{"formula": "Co3Ga on amorphous HfO2", "xc": "ML-r²SCAN", "remark": "a learned potential made the glass", "unrelaxed W_sep [J/m²]": 1.30}
{"formula": "crystalline Si3VN4 on top of ZrO2", "xc": "ML-r²SCAN", "remark": "a learned potential made the glass", "unrelaxed W_sep [J/m²]": 2.67}
{"formula": "AgZr on top of SiO2", "xc": "ML-r²SCAN", "remark": "a learned potential made the glass", "unrelaxed W_sep [J/m²]": 0.76}
{"formula": "Sn3Hf on top of Al2O3", "xc": "ML-r²SCAN", "remark": "a learned potential made the glass", "unrelaxed W_sep [J/m²]": 0.61}